{"formula": "Ca2La2Al4Pt", "sg": "P1", "xc": "ML-r2SCAN+rVV10", "longitudinal sound speed [km/s]": 4.33}
{"formula": "amorphous Si-Al-Ta-O (cation ratio Si:Al:Ta = 56:30:14)", "xc": "ML-r2SCAN+rVV10", "remark": "a learned potential made the glass", "mean coordination of the cations": 4.21}